# Surrogate-model predictions (not first-principles results)

When K3RbIn4 [Pmmm] is calculated with ML-r²SCAN shifted to the HSE06 gap, the optical birefringence at 589 nm is 0.86.
We ran ML-r²SCAN shifted to the HSE06 gap on Cu6TaHf3Li2CsO13 [No. 2] and found that its optical birefringence at 589 nm is 0.135.
We ran ML-r²SCAN shifted to the HSE06 gap on Li2CsTcF8 [Cmmm] and found that its optical birefringence at 589 nm is 0.093.
We ran ML-r²SCAN+rVV10 shifted to the HSE06 gap on CsCeH2Br8 [P-1] and found that its optical birefringence at 589 nm is 0.28.
We ran ML-r²SCAN shifted to the HSE06 gap on Bi2SbMoClO7 [No. 12] and found that its optical birefringence at 589 nm is 0.166.
We ran ML-r²SCAN+rVV10 shifted to the HSE06 gap on SnRbBrF2 [No. 8] and found that its optical birefringence at 589 nm is 0.193.
When Ba2CaS3 [Fddd] is calculated with ML-r²SCAN+rVV10 shifted to the HSE06 gap, the optical birefringence at 589 nm is 0.0039.
We ran ML-r²SCAN+rVV10 shifted to the HSE06 gap on Ga3Ac5Sr3Fr2Se16 [No. 11] and found that its optical birefringence at 589 nm is 0.047.
When CdTl4Cl6 [No. 63] is calculated with ML-r²SCAN shifted to the HSE06 gap + spin-orbit coupling, the optical birefringence at 589 nm is 0.048.
When NbLiF6 [No. 163] is calculated with ML-r²SCAN shifted to the HSE06 gap, the optical birefringence at 589 nm is 0.0061.
When Al4Cu3AgHg4Te12 [Pm] is calculated with ML-r²SCAN+rVV10 shifted to the HSE06 gap, the optical birefringence at 589 nm is 0.28.
We ran ML-r²SCAN+rVV10 shifted to the HSE06 gap on AgGeTe4As4P [No. 2] and found that its optical birefringence at 589 nm is 0.85.
We ran ML-r²SCAN+rVV10 shifted to the HSE06 gap on Rb4TeSe [P1] and found that its optical birefringence at 589 nm is 0.0199.
When IrAlYO6 [No. 163] is calculated with ML-r²SCAN shifted to the HSE06 gap, the optical birefringence at 589 nm is 0.64.
When Rb2N2Te [No. 166] is calculated with ML-r²SCAN+rVV10 shifted to the HSE06 gap, the optical birefringence at 589 nm is 0.247.
We ran ML-r²SCAN+rVV10 shifted to the HSE06 gap on Mn2HgSe3 [No. 9] and found that its optical birefringence at 589 nm is 0.074.
We ran ML-r²SCAN shifted to the HSE06 gap + spin-orbit coupling on Ra3BaRb2Te5 [No. 148] and found that its optical birefringence at 589 nm is 0.0204.
We ran ML-r²SCAN+rVV10 shifted to the HSE06 gap on SnAgTiK2Cl10 [No. 4] and found that its optical birefringence at 589 nm is 0.100.
We ran ML-r²SCAN+rVV10 shifted to the HSE06 gap on Tl2UBr2Cl4 [C2/m] and found that its optical birefringence at 589 nm is 0.035.
We ran ML-r²SCAN+rVV10 shifted to the HSE06 gap on Ca5TeS4 [I4] and found that its optical birefringence at 589 nm is 0.0066.
We ran ML-r²SCAN shifted to the HSE06 gap on HfBaY2O6 [No. 146] and found that its optical birefringence at 589 nm is 0.033.
When AsTe2 [No. 4] is calculated with ML-r²SCAN+rVV10 shifted to the HSE06 gap, the optical birefringence at 589 nm is 0.93.
We ran ML-r²SCAN shifted to the HSE06 gap on TmKO2 [No. 122] and found that its optical birefringence at 589 nm is 0.0140.
When (C10H10N2Cl)(PF6) [No. 12] is calculated with ML-r²SCAN+rVV10 shifted to the HSE06 gap, the optical birefringence at 589 nm is 0.34.